These calculated values have been blurred a little, so none is exact

[approximate hybrid DFT (HSE06)] Si, complex formed by substitutional antimony and substitutional arsenic: complex binding energy (energy released on pairing) for As_Si⁺ + Sb_Si⁺ + 2 e⁻ ⇌ (As_Si–Sb_Si)⁰ = -0.08 eV
[approximate hybrid DFT (HSE06)] 4H-SiC in P6₃mc, complex formed by an interstitial fluorine atom and an aluminum-for-silicon substitution: complex binding energy (energy released on pairing) for Al_Si⁻ + Fᵢ⁺ ⇌ (Al_Si–Fᵢ)⁰ = 1.24 eV